# Estimates from a network trained on simulations for real and hypothetical materials

Compound & Space group & System & Functional & Work function [eV] \\
\hline
rhombohedral Ca$_6$Sb$_2$C$_5$ & R$\bar{3}$m, no. 166 & (01$\bar{1}$8) surface plane & ML-r2SCAN+rVV10 & 2.93 \\